Estimates for ideal, clean interfaces

Ce(001) on top of Mo$_{2}$C(110) by ML-predicted r2SCAN+rVV10 (remark: this method has passed no lab check, and failed one on pairs that react) -> W$_{sep}$ 3.95 J/m^2
BAs(111)A on top of AlTaO$_{4}$(001) by ML-predicted r2SCAN+rVV10 -> W$_{sep}$ 1.59 J/m^2
InP(110) on top of Ba$_{2}$ZnAs$_{2}$(010) by ML-predicted r2SCAN+rVV10 -> W$_{sep}$ 0.61 J/m^2
Au(111) on top of Zr$_{5}$Te$_{4}$(100) by ML-predicted r2SCAN+rVV10 -> W$_{sep}$ 1.39 J/m^2
Nb$_{3}$Se$_{4}$(10-10) on top of FeAl$_{6}$(100) by ML-predicted r2SCAN+rVV10 -> W$_{sep}$ 1.47 J/m^2
Pm-3m TiRe(100) on Pm-3m TlCl(110) by ML-predicted r2SCAN+rVV10 (remark: this method failed a lab check: work of separation) -> W$_{sep}$ 1.3 J/m^2
LaCu$_{2}$(0001) on top of RbAlF$_{4}$(001) by ML-predicted r2SCAN+rVV10 (remark: this method failed a lab check: work of separation) -> W$_{sep}$ 0.22 J/m^2
YPt$_{3}$(100) on top of HfB$_{2}$(10-11) by ML-predicted r2SCAN+rVV10 -> W$_{sep}$ 4.58 J/m^2
VB$_{2}$(10-11) on top of Be(10-10) by ML-predicted r2SCAN+rVV10 -> W$_{sep}$ 3.1 J/m^2
Mg(0001) on top of rock salt-type TaN(001) by ML-predicted r2SCAN+rVV10 (remark: this method has passed no lab check, and failed one on pairs that react) -> W$_{sep}$ 1.39 J/m^2
NbTe$_{4}$(111) on top of RuGa$_{2}$(010) by ML-predicted r2SCAN+rVV10 (remark: this method failed a lab check: work of separation) -> W$_{sep}$ 1.73 J/m^2
R-3m NaYS2(0001) on P63mc CdS(0001)B by ML-predicted r2SCAN+rVV10 -> W$_{sep}$ 0.99 J/m^2
Zr$_{3}$O(0001) on top of NbIr$_{3}$(111) by ML-predicted r2SCAN+rVV10 -> W$_{sep}$ 5.34 J/m^2
Ca(110) on top of RuB$_{2}$(110) by ML-predicted r2SCAN+rVV10 -> W$_{sep}$ 2.72 J/m^2
Au(110) on top of Ni$_{3}$Sn$_{4}$(20-1) by ML-predicted r2SCAN+rVV10 -> W$_{sep}$ 2.21 J/m^2
YCu$_{5}$(0001) on top of V$_{2}$AlC(0001) by ML-predicted r2SCAN+rVV10 -> W$_{sep}$ 4.55 J/m^2
CuS(0001) on top of MoC(11-20) by ML-predicted r2SCAN+rVV10 -> W$_{sep}$ 2.86 J/m^2
Na(110) on top of SnO$_{2}$(101) by ML-predicted r2SCAN+rVV10 (remark: this method failed a lab check: a work of adhesion's change between two substrates) -> W$_{sep}$ 2.12 J/m^2
Cmcm TaB(010) on P21/m ZrSe3(001) by ML-predicted r2SCAN+rVV10 (remark: this method failed a lab check: work of separation) -> W$_{sep}$ 2.58 J/m^2
Cd(0001) on ZrO2-ended BaZrO3(001) (cubic perovskite structure) by ML-predicted r2SCAN+rVV10 (remark: this method failed a lab check: a work of adhesion's change between two substrates) -> W$_{sep}$ 0.66 J/m^2
Pt(111) on WSi2(110) (molybdenum disilicide structure) by ML-predicted r2SCAN+rVV10 (remark: this method has passed no lab check, and failed one on pairs that react) -> W$_{sep}$ 4.33 J/m^2
Au(001) on top of LiAlO$_{2}$(100) by ML-predicted r2SCAN+rVV10 (remark: this method failed a lab check: a work of adhesion's change between two substrates) -> W$_{sep}$ 0.56 J/m^2
NdSb(100) on top of Nb$_{3}$B$_{2}$(110) by ML-predicted r2SCAN+rVV10 -> W$_{sep}$ 2.4 J/m^2
Ta$_{2}$AlC(0001) on top of PrCd(111) by ML-predicted r2SCAN+rVV10 -> W$_{sep}$ 2.99 J/m^2